Surrogate-model predictions

crystal	space group	system	theory	remark	result
monoclinic hafnium(IV) oxide	P2₁/c	pair made of Te on the O site and an O interstitial	ML-HSE06	-	binding energy of the complex (Te_O× + Oᵢ× -> (Te_O-Oᵢ)×, positive means attraction) 2.15 eV
monoclinic zirconium(IV) oxide	P2₁/c	migration of the Cr interstitial, charge state +2	ML-estimated r2SCAN	-	migration barrier 2.66 eV
zinc-blende CdTe	F-43m	F on Te's site next to Ge on Cd's site	ML-estimated HSE06	shallow levels aren't counted	(3+/+) CTL above the VBM 0.31 eV
rutile TiO2	P42/mnm	interstitial Cl next to interstitial H	ML-estimated HSE06	shallow levels aren't counted	donor ionization energy (+/0) 0.68 eV
rhombohedral LaAlO3	R-3c	W on La's site next to interstitial Be	ML-HSE06	-	binding energy of the complex (n-type limit, E_F = E_c, positive means attraction) 2.23 eV
germanium (Ge)	-	pair made of O at a substitutional site and N in an interstitial position	ML-estimated HSE06	shallow levels aren't counted	(+/0) CTL above the VBM 0.43 eV
indium monophosphide (InP)	-	pair made of K in an interstitial position and vanadium in an interstitial position	surrogate HSE06	-	binding energy of the complex (Kᵢ• + vanadiumᵢ× + e⁻ -> (Kᵢ-vanadiumᵢ)×, positive means attraction) 0.29 eV
zircon-type ZrSiO₄	I4₁/amd	migration of the Ti interstitial, charge state +1	ML-HSE06	-	migration barrier 0.8 eV